Surrogate-model predictions

- 2H-MoS2 (P63/mmc), Ag on Mo's site next to interstitial K: ML-predicted HSE06 hybrid DFT (remark: shallow levels aren't counted) E(+/0) - E_VBM 0.04 eV
- low quartz (silica), (Liᵢ–Cuᵢ) defect complex: ML-estimated HSE06 hybrid DFT pair binding energy (energy cost of separating the pair) for (Cuᵢ-Liᵢ) (q = +3) from Cuᵢ (q = +2) + Liᵢ (q = +1) -1.48 eV
- 4H-silicon carbide (P6₃mc, #186), P diffusing interstitially, singly positive: ML-HSE06 hybrid DFT migration barrier 1.64 eV
- m-hafnium oxide, (Re_{Hf}–As_{O}) defect complex: surrogate HSE06 hybrid DFT (remark: shallow levels aren't counted) E(8+/6+) - E_VBM 1.14 eV
- zinc-blende aluminum arsenide (F-43m, #216), Si diffusing interstitially, doubly positive: ML-r2SCAN meta-GGA migration barrier 1.07 eV
- wurtzite aluminum nitride (P6₃mc, #186), (Mn_{Al}–C_{N}) defect complex: surrogate HSE06 hybrid DFT pair binding energy (energy cost of separating the pair) for (C_{N}-Mn_{Al}) (q = 0) from C_{N} (q = 0) + Mn_{Al} (q = 0) 1.32 eV
- monoclinic ordered Hf₀.₅Zr₀.₅O₂ (Pc, #7), (Liᵢ–Al_{Zr}) defect complex, ordered arrangement of the alloy atoms: ML-HSE06 hybrid DFT (remark: shallow levels aren't counted) acceptor ionization energy (0/-) 5.52 eV
- monoclinic zirconia, (Te_{O}–In_{Zr}) defect complex: surrogate HSE06 hybrid DFT pair binding energy (energy cost of separating the pair) for Fermi level at the conduction band minimum 0.56 eV
- wurtzite GaN (P63mc), Cu on Ga's site next to interstitial Co: ML-HSE06 hybrid DFT pair binding energy (energy cost of separating the pair) for neutral defects 4.73 eV
- CuAu-I ordered In₀.₅Ga₀.₅As (P-4m2, #115), (Sn_{In}–Mg_{Ga}) defect complex, ordered arrangement of the alloy atoms: ML-estimated HSE06 hybrid DFT pair binding energy (energy cost of separating the pair) for (Mg_{Ga}-Sn_{In}) (q = 0) from Mg_{Ga} (q = -1) + Sn_{In} (q = +1) 0.28 eV
- silicon-I, (Cᵢ–V_{Si}) defect complex: surrogate HSE06 hybrid DFT (remark: shallow levels aren't counted) E(+/0) - E_VBM 0.27 eV
- β-silicon nitride (P6₃/m, #176), (Si_{N}–Ga_{Si}) defect complex: estimated HSE06 hybrid DFT (remark: shallow levels aren't counted) donor ionization energy (+/0) 3.89 eV